Properties predicted by machine learning for real and hypothetical materials:

[ML-r²SCAN+U+rVV10] Na2PuBr6 [Pnnm, #58]: average electron effective mass = 22.0 m₀
[ML-r²SCAN+rVV10] (0001)-oriented SrAl2Sb2O7 surface [R32, #155]: E_vac − E_VBM = 5.07 eV